# A fitted model's guesses for materials that may not exist (not first-principles results)

We ran an ML model of a dielectric-dependent hybrid + SOC on the BiYO3/KNbO3 heterojunction, (001) orientation, at the in-plane lattice constant of SrTiO3 (remark: this method failed a lab check) and found that its valence band step from KNbO3 to BiYO3 is 1.14 eV.

When the β-AlIn0.25Ga0.75O3/β-(Al0.75Ga0.25)2O3 heterojunction, (010) orientation, at the in-plane lattice constant of β-Ga2O3 is calculated with an ML model of a dielectric-dependent hybrid + SOC (remark: this method failed a lab check), the valence band step from β-Al1.5Ga0.5O3 to β-AlIn0.25Ga0.75O3 is 0.05 eV.

When Ba0.5Pb0.5SnO3/YLuO3 on SrZrO3(001) is calculated with an ML model of a dielectric-dependent hybrid + SOC (remark: this method failed a lab check), the valence band step from YLuO3 to Ba0.5Pb0.5SnO3 is -0.46 eV.

When the BaHf0.25Ti0.75O3/KTa0.25Nb0.75O3 heterojunction, (001) orientation, at the in-plane lattice constant of KTaO3 is calculated with an ML model of a dielectric-dependent hybrid + SOC (remark: this method failed a lab check), the valence band step from KTa0.25Nb0.75O3 to BaHf0.25Ti0.75O3 is -0.01 eV.

We ran an ML model of a dielectric-dependent hybrid + SOC on the NaNbO3/Ba0.5Sr0.5Hf0.75Ti0.25O3 heterojunction, (001) orientation, at the in-plane lattice constant of NdScO3 (remark: this method failed a lab check) and found that its valence band step from Ba0.5Sr0.5Hf0.75Ti0.25O3 to NaNbO3 is 0.38 eV.

We ran an ML model of a dielectric-dependent hybrid + SOC on the β-Y0.75Lu0.5Ga0.75O3/β-Ga2O3 heterojunction, (010) orientation, at the in-plane lattice constant of β-Ga2O3 (remark: this method failed a lab check) and found that its valence band step from β-Ga2O3 to β-Y0.75Lu0.5Ga0.75O3 is 0.30 eV.

When the Ba0.5Pb0.5ZrO3/BiLuO3 heterojunction, (001) orientation, at the in-plane lattice constant of BaSnO3 is calculated with an ML model of a dielectric-dependent hybrid + SOC (remark: this method failed a lab check), the valence band step from BiLuO3 to Ba0.5Pb0.5ZrO3 is -0.42 eV.

When the BaTiO3/LaGaO3 heterojunction, (001) orientation, at the in-plane lattice constant of AgNbO3 is calculated with an ML model of a dielectric-dependent hybrid + SOC (remark: this method failed a lab check), the valence band step from LaGaO3 to BaTiO3 is 0.36 eV.

When the β-(Al0.625Ga0.375)2O3/β-(Al0.25Ga0.75)2O3 heterojunction, (010) orientation, at the in-plane lattice constant of β-Y2O3 is calculated with an ML model of a dielectric-dependent hybrid + SOC (remark: this method failed a lab check), the valence band step from β-Al0.5Ga1.5O3 to β-Al1.25Ga0.75O3 is -0.17 eV.

We ran an ML model of a dielectric-dependent hybrid + SOC on the β-(Al0.375Ga0.625)2O3/β-Al0.5In0.25Ga1.25O3 heterojunction, (010) orientation, at the in-plane lattice constant of β-Al0.25Ga1.75O3 (remark: this method failed a lab check) and found that its valence band step from β-Al0.5In0.25Ga1.25O3 to β-Al0.75Ga1.25O3 is -0.09 eV.

We ran an ML model of a dielectric-dependent hybrid + SOC on YInO3/Sr0.5Pb0.5TiO3 on LaAlO3(001) (remark: this method failed a lab check) and found that its valence band step from Sr0.5Pb0.5TiO3 to YInO3 is -0.95 eV.

We ran an ML model of a dielectric-dependent hybrid + SOC on the β-(Al0.375Ga0.625)2O3/β-Al0.25In0.25Ga1.5O3 heterojunction, (010) orientation, at the in-plane lattice constant of β-Al0.25Ga1.75O3 (remark: this method failed a lab check) and found that its valence band step from β-Al0.25In0.25Ga1.5O3 to β-Al0.75Ga1.25O3 is -0.01 eV.